Machine-learning estimates, not calculations

We ran surrogate r²SCAN+rVV10 on Pmc21 InGaN2(110) [wurtzite (10-10)] on P63mc BeO(10-10) and found that its interfacial work of separation is 0.9 J m⁻².

We ran surrogate r²SCAN+rVV10 on MoP2(010) on a rhombohedral GeTe(11-20) substrate (remark: this method failed a lab check: work of separation) and found that its interfacial work of separation is 0.7 J m⁻².

We ran surrogate r²SCAN+rVV10 on Fd-3m LaNi2(111) on P63/mmc V2AlC(0001) and found that its interfacial work of separation is 3.1 J m⁻².

We ran surrogate r²SCAN+rVV10 on AuZn(111) on a V(110) substrate and found that its interfacial work of separation is 3.5 J m⁻².

When Pnnm PtGe2(010) on P63/mmc BaAgP(10-12) is calculated with surrogate r²SCAN+rVV10 (remark: this method failed a lab check: work of separation), the interfacial work of separation is 1.4 J m⁻².

We ran surrogate r²SCAN+rVV10 on K(110) on CaF2(110) (fluorite structure) (remark: this method failed a lab check: a work of adhesion's change between two substrates) and found that its interfacial work of separation is 0.4 J m⁻².

We ran surrogate r²SCAN+rVV10 on ErSb(100) on a BaTiF6(11-20) substrate (remark: this method failed a lab check: work of separation) and found that its interfacial work of separation is 0.6 J m⁻².

We ran surrogate r²SCAN+rVV10 on NiGe(001) on an YSi(111) substrate and found that its interfacial work of separation is 2.2 J m⁻².

We ran surrogate r²SCAN+rVV10 on K(111) on a Pd2Si(0001) substrate and found that its interfacial work of separation is 1.2 J m⁻².

We ran surrogate r²SCAN+rVV10 on CaNb2O4(100) on an InGaO3(11-20) substrate and found that its interfacial work of separation is 1.7 J m⁻².

We ran surrogate r²SCAN+rVV10 on In(110) on a ZnTe(100) substrate (remark: this method failed a lab check: work of separation) and found that its interfacial work of separation is 0.6 J m⁻².

We ran surrogate r²SCAN+rVV10 on orthorhombic CsPbBr3(010) on an AlInP2(112) [zincblende (110)] substrate and found that its interfacial work of separation is 0.6 J m⁻².

We ran surrogate r²SCAN+rVV10 on Pt3Sn(111)/Li2SiO3(100) (remark: this method failed a lab check: a work of adhesion's change between two substrates) and found that its interfacial work of separation is 0.6 J m⁻².

We ran surrogate r²SCAN+rVV10 on Fm-3m Co2MnSi(110) on P21/m TiS3(10-1) (remark: this method failed a lab check: work of separation) and found that its interfacial work of separation is 1.8 J m⁻².

We ran surrogate r²SCAN+rVV10 on In(101) on a KDyS2(10-14) substrate (remark: this method failed a lab check: work of separation) and found that its interfacial work of separation is 0.6 J m⁻².

When I4/m Ti5Te4(100) on Fm-3m Ag(111) is calculated with surrogate r²SCAN+rVV10, the interfacial work of separation is 0.7 J m⁻².

We ran surrogate r²SCAN+rVV10 on TiS2(0001) on a MgBe2N2(0001) substrate and found that its interfacial work of separation is 0.5 J m⁻².

We ran surrogate r²SCAN+rVV10 on LuS(100) on a Ge(100) substrate (remark: this method failed a lab check: work of separation) and found that its interfacial work of separation is 1.5 J m⁻².

When Ce(001)/WB(112) is calculated with surrogate r²SCAN+rVV10 (remark: this method has passed no lab check, and failed one on pairs that react), the interfacial work of separation is 3.6 J m⁻².

We ran surrogate r²SCAN+rVV10 on I41/amd GdVO4(110) on P21/c Bi2O3(010) and found that its interfacial work of separation is 0.6 J m⁻².

We ran surrogate r²SCAN+rVV10 on ZrGe(001) on a Zr5Te4(100) substrate and found that its interfacial work of separation is 1.1 J m⁻².

When P63/mmc GaS(0001) on R-3m RbSmS2(0001) is calculated with surrogate r²SCAN+rVV10, the interfacial work of separation is 0.2 J m⁻².

We ran surrogate r²SCAN+rVV10 on Zr5Si3(10-10) on a TaN(10-11) [P-62m] substrate and found that its interfacial work of separation is 3.7 J m⁻².

We ran surrogate r²SCAN+rVV10 on AuSn(0001) on a Ni(111) substrate and found that its interfacial work of separation is 2.8 J m⁻².